Surrogate-model predictions

{"formula": "P63/mmc SrCuAs(0001)/P-62m CaAgP(10-10) interface", "xc": "ML-predicted r²SCAN+rVV10", "work of separation (WoS) [J/m²]": 1.79}